# Neural-network predictions for real and hypothetical materials

[ML-r²SCAN] tetragonal Tl3Bi [I-4]: ΔEf = 0.02 eV/atom
[ML-r²SCAN] cubic HgBa2OsO6 [Fm-3m]: ΔEf = -1.84 eV/atom
[ML-r²SCAN] orthorhombic Hf3Ti2C8N [Amm2]: ΔEf = -0.70 eV/atom
[ML-r²SCAN] NaLiC12 [P6/mmm]: ΔEf = 0.00 eV/atom
[ML-r²SCAN] Ba6PdP2 [C2/m]: ΔEf = -0.80 eV/atom
[ML-r²SCAN] monoclinic K2Y2(PO4)2(SO4) [Cc]: ΔEf = -2.79 eV/atom
[ML-r²SCAN+U] monoclinic Mg6Mn2V3CrO18 [C2/c]: ΔEf = -2.62 eV/atom
[ML-r²SCAN+U] monoclinic SrLu2O4 [P2_1/c]: ΔEf = -3.67 eV/atom